Estimates, from a fitted model

Columns: ML-estimated Vickers hardness [GPa]; ML-estimated volume modulus [GPa]; ML-estimated heat conductivity [W/(m K)]; ML-estimated linear thermal expansion coefficient [10⁻⁶/K]
V₁₇As₃₁ 6.5, 140, 7.4, 10
FeC 15.2, 230, 26.4, 10
BRu₃Ta 12.0, 300, 21.7, 6.5
SrBi₂S₄ 1.21, 38, 0.80, 17
ordered La₂GeS₁.₅Se₃.₅ 2.91, 56, 1.05, 12
EuHMoO₅ (P2₁/c, No. 14) 5.1, 76, 2.52, 10
Cu₀.₀₃As₁.₈₄₃P₀.₀₉₇Se₂.₉₄ 0.65, 19, 1.09, 21
Mo₀.₉₅V₀.₀₅Se₂ 3.76, 46, 21.5, 9
Hf₀.₂₉In₀.₇₁N 12.4, 180, 8.1, 8
NiPRh 3.54, 200, 21.8, 12
Sr₅Li₆Sn₉ (Cmcm, No. 63) 2.33, 34, 8.8, 21
Ag₇As₁₃ 2.21, 63, 2.92, 15
LaNb2AgS7 2.57, 64, 0.91, 12
BCeCo₃ 8.4, 170, 6.3, 10
Lu₀.₄₂Sc₀.₅₈SnAu 4.54, 100, 4.18, 12
SrMnCuS₃ 2.31, 58, 1.20, 15